Estimates, from a fitted model

Worth remembering: NaSi₃P₃ has an ML-estimated band gap energy of 2.3 eV.